Estimates for ideal, clean interfaces

estimated r2SCAN+rVV10 gives P4/mmm Ba2Nb5O9 (001) deposited on P4/nmm NdOCl (001) (remark: this method failed a lab check: work of separation) an interface separation energy of 0.9 J m-2.

estimated r2SCAN+rVV10 gives Pm-3m NdHg(111) on R-3m KLaTe2(0001) (remark: this method failed a lab check: work of separation) an interface separation energy of 0.5 J m-2.

estimated r2SCAN+rVV10 gives P6/mmm ThNi2 (10-10) deposited on Pm-3m Ti3AlN (110) an interface separation energy of 5.3 J m-2.

estimated r2SCAN+rVV10 gives Fd-3m LuRh2 (111) deposited on P63/mmc K3Bi (0001) (remark: this method failed a lab check: work of separation) an interface separation energy of 1.1 J m-2.

estimated r2SCAN+rVV10 predicts that P4/mbm Nb3B2 (111) deposited on Pnma PdGe (111) has an interface separation energy of 3.8 J m-2.

estimated r2SCAN+rVV10 predicts that Im-3m Mo(110) on P6/mmm NbAu2(11-20) has an interface separation energy of 5 J m-2.

estimated r2SCAN+rVV10 predicts that Ibam SiS2(010) on Pnma YScO3(001) has an interface separation energy of 0.4 J m-2.

estimated r2SCAN+rVV10 gives P21/c Pt5Se4 (001) deposited on P63mc ZnO (0001)A (remark: this method failed a lab check: work of separation) an interface separation energy of 0.9 J m-2.

estimated r2SCAN+rVV10 gives Im-3m Ir3Ge7 (110) deposited on I41md NbAs (001) an interface separation energy of 3.8 J m-2.

estimated r2SCAN+rVV10 predicts that I41md TaP (001) deposited on P21/c ZrO2 (11-1) (remark: this method failed a lab check: work of separation) has an interface separation energy of 2.6 J m-2.

estimated r2SCAN+rVV10 predicts that C2/m As2Te3(100) on Fm-3m CaSe(100) has an interface separation energy of 0.3 J m-2.

estimated r2SCAN+rVV10 predicts that Fm-3m Co2MnSi (111) deposited on R-3m PdCoO2 (0001) has an interface separation energy of 4.8 J m-2.

estimated r2SCAN+rVV10 gives Pm-3m Cu3Au (100) deposited on P4/nmm LaOCl (001) (remark: this method failed a lab check: work of separation) an interface separation energy of 0.5 J m-2.

estimated r2SCAN+rVV10 predicts that P6/mmm YSi2(10-11) on Fm-3m HfC(100) has an interface separation energy of 1.7 J m-2.

estimated r2SCAN+rVV10 gives Ir (001) on MnP-type PtSi (011) (remark: this method has passed no lab check, and failed one on pairs that react) a work of interfacial separation per unit area of 4.4 J m-2.

estimated r2SCAN+rVV10 predicts that Pm-3m LuPd (110) deposited on C2/c Cu6Sn5 (110) has an interface separation energy of 2.5 J m-2.